Machine-learning estimates, not calculations

At the ML-estimated HSE06 hybrid DFT level, the gold–gold complex (Au_Si–Au_Si) in diamond cubic Si shows a complex binding energy for (Au_Si-Au_Si)⁰ formed from Au_Si⁰ + Au_Si⁰ (positive = bound) of 1.57 eV.

At the estimated HSE06 hybrid DFT level, the aluminum–iodine complex (Al_C–I_C) in C [No. 227] shows a complex binding energy for neutral defects (positive = bound) of 4.82 eV.

At the ML-HSE06 hybrid DFT level, the complex formed by a germanium atom occupying an indium lattice site and the vanadium interstitial in cubic In₂O₃ shows a complex binding energy for (Ge_In-vanadiumᵢ)³⁺ formed from Ge_In⁺ + vanadiumᵢ²⁺ (positive = bound) of -0.32 eV.

According to estimated HSE06 hybrid DFT, the iron–potassium complex (Feᵢ–Kᵢ) in low quartz (O₂Si) has a complex binding energy for p-type limit, EF = Ev (positive = bound) of -1.48 eV.

According to estimated HSE06 hybrid DFT, the iodine–potassium complex (I_O–Kᵢ) in B4 OZn has a complex binding energy for neutral defects (positive = bound) of -0.36 eV.

According to ML-predicted HSE06 hybrid DFT, the fluorine–lithium complex (F_O–Liᵢ) in m-HfO₂ has a complex binding energy for (F_O-Liᵢ)²⁻ formed from F_O⁻ + Liᵢ⁻ (positive = bound) of 0.57 eV.

At the ML-HSE06 hybrid DFT level, the bromine–strontium complex (Br_S–Sr_Mo) in 2H-MoS₂ [No. 194] shows a complex binding energy for (Br_S-Sr_Mo)⁻ formed from Br_S⁺ + Sr_Mo²⁻ (positive = bound) of 1.06 eV.

According to ML-HSE06 hybrid DFT, the calcium–sulfur complex (Ca_In–S_O) in indium gallium zinc oxide InGaZnO₄ [No. 10] (alloy in an ordered configuration) has a complex binding energy for neutral defects (positive = bound) of 0.92 eV.

At the estimated HSE06 hybrid DFT level, the nitrogen–zirconium complex (N_O–Zr_Ti) in rutile O₂Ti [No. 136] shows a complex binding energy for (N_O-Zr_Ti)⁵⁺ formed from N_O⁵⁺ + Zr_Ti⁰ (positive = bound) of -0.07 eV.

According to ML-estimated HSE06 hybrid DFT, As on Hf's site next to Ti on Zr's site in HfZrO4 [Pc] (an ordered alloy) has a complex binding energy for (As_Hf-Ti_Zr)²⁺ formed from As_Hf⁺ + Ti_Zr⁺ (positive = bound) of 0.28 eV.

At the surrogate HSE06 hybrid DFT level, the gallium–gallium complex (Gaᵢ–Gaᵢ) in monoclinic Ga₂O₃ shows a complex binding energy for (Gaᵢ-Gaᵢ)²⁺ formed from Gaᵢ⁺ + Gaᵢ⁺ (positive = bound) of 0.38 eV.

At the ML-estimated HSE06 hybrid DFT level, Hf on Si's site next to Na on Si's site in β-Si3N4 [P63/m] shows a complex binding energy for neutral defects (positive = bound) of 0.58 eV.

According to ML-HSE06 hybrid DFT, the cadmium–hydrogen complex (Cd_W–Hᵢ) in 2H-Se₂W [No. 194] has a complex binding energy for n-type limit, EF = Ec (positive = bound) of 0.83 eV.

At the surrogate HSE06 hybrid DFT level, the fluorine–magnesium complex (F_O–Mg_Ce) in ceria (CeO₂) [No. 225] shows a complex binding energy for (F_O-Mg_Ce)⁻ formed from F_O⁺ + Mg_Ce²⁻ (positive = bound) of 0.64 eV.

According to ML-HSE06 hybrid DFT, Mn on C's site next to Zn on Si's site in β-SiC has a complex binding energy for (Mn_C-Zn_Si)²⁺ formed from Mn_C²⁺ + Zn_Si⁰ (positive = bound) of 2.91 eV.

According to ML-predicted HSE06 hybrid DFT, Nb on Al's site next to P on N's site in wurtzite AlN [P63mc] has a complex binding energy for (Nb_Al-P_N)⁰ formed from Nb_Al⁰ + P_N⁰ (positive = bound) of 0.59 eV.